- rhombohedral Ac2MgSiO6 in #148, at T = 300 K: ML-r²SCAN κ_lat without phonon-isotope scattering 5 W/(m K)
- CoAl(110) deposited on ScN(001): ML-r2SCAN+rVV10 with HSE06 band edges n-SBH -0.1 eV
- orthorhombic Sr2NiAs3 in #69, strontium–nickel anti-site defect pair, charge: 0: ML-r²SCAN E_f (close antisite pair) 3.8 eV
- amorphous Zn50Te42Pb8 oxide: ML-r2SCAN+rVV10 (remark: a learned potential made the glass) formation energy E_f -1.4 eV per atom
- amorphous Al70Si30 oxynitride with 6% N: ML-r2SCAN+rVV10 (remark: a learned potential made the glass) Young modulus 133 GPa
- rhombohedral BaSb2B2O7 in #155, substitutional K impurity at the Ba site: ML-r2SCAN with HSE06 band edges (remark: further charges may be stable) acceptor ionization energy (0/−1) 0.5 eV
- orthorhombic Rh3SnIn2 in #63, (010)-oriented surface: ML-r²SCAN E_surf 1.3 J m-2
- triclinic La3Y2ReRuO12 in #2, (10-1)-oriented surface, from the bulk band edges: ML-r²SCAN ionization energy 3.8 eV
- a-Fe55Co21Zr24: ML-r²SCAN (remark: a learned potential made the glass) formation energy E_f 0.0 eV per atom
- orthorhombic Ta2Ti6Cr2O19 in #47: ML-HSE estimated energy band gap 0.6 eV
- Ti2MnFe in Fm-3m, (100) surface: ML-r²SCAN vacuum work function 3.6 eV
- amorphous Ge0.7Ta0.3O2.15–Si interface: ML-r2SCAN with hybrid band edges (remark: a learned potential made the glass; this method failed a lab check) conduction band offset (barrier for electrons) 0.9 eV
- trigonal RuSiO6 in #147: ML-r²SCAN (remark: without LO-TO splitting) top zone-centre optical mode 1082 cm-1
- orthorhombic Nb3Cr2Ni14Ag3 in #46, niobium–silver anti-site defect pair, charge: 0: ML-r²SCAN E_f (close antisite pair) 0.7 eV
- orthorhombic GaBi in #63: ML-HSE estimated energy band gap 0.0 eV
- amorphous Ni79La15Ti6 oxide: ML-r²SCAN (remark: a learned potential made the glass) ε(0) 16
- BaSe in Fm-3m: ML-r2SCAN+rVV10 bulk modulus K 41 GPa
- ZnO(000-1)/PtGe interface: ML-r²SCAN interfacial energy 1.2 J m-2
- cubic ZnMnCr4Te8 in #216: ML-HSE electronic part of the relative permittivity (εel) 11
- rocksaline MgWN2, Mg vacancy migration, ion charge: 2, path: the easiest: ML-r2SCAN on a learned potential's paths migration barrier 2.3 eV
- amorphous Cu40Hf32La16Sr12 oxide: ML-r2SCAN+rVV10 (remark: a learned potential made the glass) density 7.0 g/cc
- Sr3Al3Ge2SbO14 in P321, Mn on Sb's site: ML-r2SCAN with HSE06 band edges (remark: further charges may be stable) (+1/0) level relative to the valence band maximum 0.9 eV
- largely disordered Tl3Ni–amorphous Al2O3 interface: ML-r²SCAN (remark: a learned potential made the glass) unrelaxed interfacial separation energy per unit area 0.4 J m-2
- Mo3SBr3 in R-3: ML-r²SCAN E_f -0.7 eV per atom